Surrogate-model predictions for real and hypothetical materials (not simulated directly)

Crystal  Symmetry  Case  Method  Remark  Result
β-Al0.25In0.5Ga1.25O3/β-Ga1.25Al0.75O3 heterostructure on a (−201) β-Al1.25In0.5Ga0.25O3 substrate  -  -  an ML model of a dielectric-dependent hybrid with spin–orbit coupling  this method failed a lab check  hole barrier from the first layer into the second 0.41 eV
Th(SO4)(TeO3)  P21/c  (10-2) face  ML-r²SCAN  -  surface energy 0.52 J/m²
C16H24CoN6O12  P-1  -  ML-r²SCAN+rVV10  -  shear modulus 9.5 GPa
ordered Cs0.5Li0.5InI4  Cm  -  ML-r²SCAN+rVV10  -  mean electron effective mass 0.83 electron masses
Ti2Ga/Si (110) Schottky junction, with interfacial Li  -  -  ML-r²SCAN with HSE06 band edges  this method failed a lab check  electron barrier 0.26 eV
melt-quenched amorphous Al–Mg–O (30.5 at.% Al, 11.9 at.% Mg and 57.6 at.% O)  -  -  ML-r²SCAN+rVV10  a learned potential made the glass  formation energy -3.16 eV/atom
a-B0.8Sr0.2O1.4 deposited on 4H-SiC  -  -  ML-r²SCAN with hybrid band edges  a learned potential made the glass; this method failed a lab check  electron barrier 2.17 eV
fcc Cu  -  dysprosium dissolved at low concentration  ML-r²SCAN  -  heat of solution from its element 0.98 eV
Ni3Zn2Al  P-3m1  -  ML-DFT-LDA  -  predicted band gap 0.00 eV
Zn2TiVO6  P21/c  -  ML-r²SCAN+U  -  mean electron effective mass 1.69 electron masses
R-3 ZnSnF6(01-12) on R-3c Cr2O3(01-12)  -  -  ML-r²SCAN+rVV10 with HSE06 band edges  -  valence offset (film less substrate) -2.64 eV
GaAs/Ge0.28125Si0.71875 heterostructure on a (001) Si substrate  -  -  ML-HSE06 with spin–orbit coupling  this method failed a lab check  electron barrier from the first layer into the second -0.29 eV
Fm-3m Pd (111) on top of P42/m PdS (101)  -  -  ML-r²SCAN+rVV10 with HSE06 band edges  this method failed a lab check  electron barrier -0.05 eV
F-43m SiGe (110) covered by P4/nmm LaOCl (001)  -  -  ML-r²SCAN+rVV10  this method failed a lab check  work of separation 0.24 J/m²
RbScInBi2  Cmme  -  ML-r²SCAN  -  predicted band gap 0.00 eV
melt-quenched amorphous B–Si–K–O (17.3 at.% B, 14 at.% Si, 9.9 at.% K and 58.8 at.% O)  -  -  ML-r²SCAN with HSE06's shift  a learned potential made the glass; this method failed a lab check  predicted Tauc gap 6.84 eV
monolayer SnSe2 supported on PtTe  -  -  ML-r²SCAN+rVV10  -  unrelaxed work of separation 0.31 J/m²
Ta2ClF12  P-1  -  ML-r²SCAN+U+rVV10  -  mean electron effective mass 30 electron masses
La6YSc2Ag9  P-6m2  -  ML-r²SCAN  -  plasma frequency 2.95 eV
(-112) ordered LiBa1.5Sr1.5MgB3As6 surface  P-1  -  ML-r²SCAN  -  surface energy 0.52 J/m²
Y2O2(O2)  P-3m1  O on Y's site  ML-r²SCAN with HSE06 band edges  further charges may be stable  transition level above valence band (0/-1) 1.75 eV
(10-1) ordered Sn0.5Si0.5 surface  P21/m  -  ML-r²SCAN  -  work function 4.52 eV
monolayer GaTe supported on Co (0001)  -  -  ML-r²SCAN+rVV10  -  unrelaxed work of separation 0.98 J/m²
monolayer GaTe on ZrN(100)  -  -  ML-r²SCAN+rVV10  -  unrelaxed work of separation 1.00 J/m²